Machine-learning estimates, not calculations

formula; method; remark; result
Fm-3m LaMg3(100) on P4/nmm Ba2OTe(001); ML-r2SCAN+rVV10; this method failed a lab check: work of separation; ideal work of separation (W_sep) 0.76 J/m^2
Pt(111) on a CrB-structured NbB(111) substrate; ML-r2SCAN+rVV10; this method has passed no lab check, and failed one on pairs that react; separation work 4.94 J/m^2
Fm-3m DyH2(111) on P4/mbm Ta3B2(110); ML-r2SCAN+rVV10; -; ideal work of separation (W_sep) 2.9 J/m^2
P6/mmm ZrB2(10-11) on top of C2/m CuAl(11-2); ML-r2SCAN+rVV10; -; ideal work of separation (W_sep) 3.1 J/m^2
P2_1/c As2Se3(010) on top of F-43m NbRuSb(110); ML-r2SCAN+rVV10; -; ideal work of separation (W_sep) 1.34 J/m^2
P-6m2 WN(0001) on top of Fm-3m Ag(111); ML-r2SCAN+rVV10; -; ideal work of separation (W_sep) 3.53 J/m^2
Pnma CaZrO3(010) on Cmc21 SrBi2Ta2O9(100); ML-r2SCAN+rVV10; -; ideal work of separation (W_sep) 1.84 J/m^2
I4/m Nb5Se4(100) on top of Im-3m Fe(110); ML-r2SCAN+rVV10; -; ideal work of separation (W_sep) 1.99 J/m^2
P-42_1c Pd4S(100) on top of P-3m1 SnSe2(0001); ML-r2SCAN+rVV10; this method failed a lab check: work of separation; ideal work of separation (W_sep) 1.56 J/m^2
Pnma NiGe(101) on top of R-3m Bi3Se4(0001); ML-r2SCAN+rVV10; -; ideal work of separation (W_sep) 1.35 J/m^2
P6_3/mmc WB2(0001) on top of P6_3/mmc Lu(10-10); ML-r2SCAN+rVV10; -; ideal work of separation (W_sep) 4.08 J/m^2
Im-3m Na(100) on top of P6_3/mmc Cr2AlC(10-10); ML-r2SCAN+rVV10; -; ideal work of separation (W_sep) 1.01 J/m^2
P6/mmm FeSn(0001) on top of P2_13 CoSi(111); ML-r2SCAN+rVV10; -; ideal work of separation (W_sep) 3.61 J/m^2
P6_3/mmc PdTe(10-11) on top of Cmcm CaSO4(100); ML-r2SCAN+rVV10; this method failed a lab check: work of separation; ideal work of separation (W_sep) 0.29 J/m^2
Im-3m V(100) on top of Pm-3n V3Sn(100); ML-r2SCAN+rVV10; -; ideal work of separation (W_sep) 4.43 J/m^2
Fm-3m Co2MnSi(111) on top of Pnnm OsP2(010); ML-r2SCAN+rVV10; this method failed a lab check: work of separation; ideal work of separation (W_sep) 3.43 J/m^2
I4_1/amd Sn(101) on top of I4/mmm Hf3Te2(001); ML-r2SCAN+rVV10; -; ideal work of separation (W_sep) 0.42 J/m^2
Cmcm TaB(111) on P6/mmm La10Si8O3(10-10); ML-r2SCAN+rVV10; -; ideal work of separation (W_sep) 2.66 J/m^2
Fm-3m ScB12(111) on top of Fd-3m Ti2C(111); ML-r2SCAN+rVV10; -; ideal work of separation (W_sep) 8.55 J/m^2
Fm-3m DyH2(110) on top of P-62m Pt2Ge(10-10); ML-r2SCAN+rVV10; -; ideal work of separation (W_sep) 2.6 J/m^2
P-62m Pd2Ge(10-10) on P63/mmc Co(10-11); ML-r2SCAN+rVV10; -; ideal work of separation (W_sep) 3.43 J/m^2
P-3m1 Mg3Sb2(0001) on P-3m1 Ge2As2Te5(0001); ML-r2SCAN+rVV10; -; ideal work of separation (W_sep) 0.42 J/m^2
Pm-3m TiRu(100) on Pnma PtGe(011); ML-r2SCAN+rVV10; -; ideal work of separation (W_sep) 3.56 J/m^2
Pnnm CuSe2(010) on top of I4/mcm Nb5Ge3(110); ML-r2SCAN+rVV10; -; ideal work of separation (W_sep) 3.35 J/m^2